Surrogate-model predictions

Task: estimate the ML-predicted DFT (r2SCAN) result for interstitial S diffusion in fluorite-type CaF2 [Fm-3m] (q=+2).
Answer: migration barrier 1.33 eV

Q: What does ML-hybrid DFT (HSE06) give for interstitial Ta diffusion in 3C-SiC [F-43m] (q=0)?
A: The migration barrier is 1.64 eV.

Q: What does ML-predicted DFT (r2SCAN) give for interstitial S diffusion in rutile GeO2 [P42/mnm] (q=+4)?
A: The migration barrier is 1.68 eV.

Task: estimate the surrogate DFT (r2SCAN) result for interstitial Re diffusion in monoclinic ZrO2 [P21/c] (q=+3).
Answer: migration barrier 2.96 eV